Cs3VO(CO3)(O2)2 (space group Cm) was studied in ML-r²SCAN, where its total (electronic + ionic) dielectric constant equals 6.7. Within ML-r²SCAN, a ReSi/ZnS (110) Schottky contact is found to have a specific interface energy γ_i of 1.67 J m⁻². Within an ML model of the study of adsorption in HSE06+D4 (starting from r²SCAN's structures), the (101) PrRhGe surface (space group Pnma) is found to have a ΔE_ads of H (HSE06-D4) of -0.83 eV. the (-111) Nb2Zn2Ge3O13 surface (space group P1) (from the bulk band edges) was studied in ML-HSE06, where its valence band maximum below the vacuum level equals 8.79 eV. Within ML-r²SCAN+rVV10, Ag3SrNiBi5 (space group P4/nmm) is found to have an enthalpy of formation of -0.12 eV/atom. Within ML-r²SCAN, Ti4Pt2RhAu (space group P63/mmc) is found to have a resistivity ρ at 300 K of 61 uOhm cm. Pd2V2O7 (space group C2/c) was studied in ML-r²SCAN, where its effective mass of electrons equals 1.81 m₀. Within ML-r²SCAN+rVV10, a VN (100) contact to ML MoS2 is found to have an unrelaxed separation energy per unit area of 0.68 J m⁻². The (100) surface of ZnIn2O4 (space group Fd-3m) was studied in ML-RPBE, where its ΔE_ads(NH) at the RPBE level equals 1.88 eV. Within ML-r²SCAN, the (001) Hf4RhPd surface (space group Cmmm) is found to have an electron work function of 4.18 eV. A Se vacancy (V(Se)) in ordered In2CSe0.5S0.5 (space group I-4) was studied in ML-r²SCAN with HSE06 band edges (remark: further charges may be stable), where its donor level (0/+1) above E_v equals 0.90 eV. amorphous Al0.7Sc0.3O1.5 on a 4H-SiC substrate was studied in ML-r²SCAN with hybrid band edges (remark: a learned potential made the glass; this method failed a lab check), where its conduction band discontinuity ΔE_c (positive if higher in the insulator) equals 1.12 eV. Within ML-r²SCAN+rVV10 with HSE06 band edges, Nb on Pb's site in KPb (space group I41/acd) (in the growth that favours it most) (remark: further charges may be stable) is found to have a defect formation energy E^f for a mid-gap Fermi level of 3.03 eV. the (10-10) Zr4TlB7 surface (space group P-6m2) was studied in ML-r²SCAN, where its γ_surf equals 2.43 J m⁻². Within ML-r²SCAN, Y2AuZn7 (space group P-4m2) is found to have a plasma frequency ω_p of 5.92 eV. Within ML-HSE06, LaRuPb2AuF17 (space group Ibam) is found to have a high-frequency relative permittivity of 2.60. the crystalline RuTc/amorphous HfO2 interface was studied in ML-r²SCAN (remark: a learned potential made the glass), where its unrelaxed interfacial separation energy per unit area equals 1.90 J m⁻². Within ML-r²SCAN+rVV10, the (111) surface of NaGdP2S6 (space group P-1) is found to have a γ_surf of 0.33 J m⁻². orthorhombic LaRh (010) on a tetragonal Pt2Si (112) substrate was studied in ML-r²SCAN+rVV10 (remark: this method failed a lab check), where its work of separation per unit area equals 2.71 J m⁻². Co4Ni3Pt2F24 (space group P3) was studied in ML-r²SCAN+U, where its effective mass of electrons equals 17.7 m₀. Within ML-r²SCAN, Ca14BaMg (space group Cmmm) is found to have an estimated E_gap of 0.00 eV. an Ag (111) contact to ML α-In2Se3 (octahedral In down) was studied in ML-r²SCAN+rVV10, where its unrelaxed separation energy per unit area equals 0.87 J m⁻². Within ML-r²SCAN, BaCdFeGaO5 (space group P212121) is found to have a bulk modulus of 108 GPa. Within ML-r²SCAN+rVV10 with HSE06 band edges, the trigonal CaI2 (0001)/cubic PbS (100) interface, lattice match 3 is found to have a valence band discontinuity ΔE_v (positive if higher in the film) of -2.57 eV.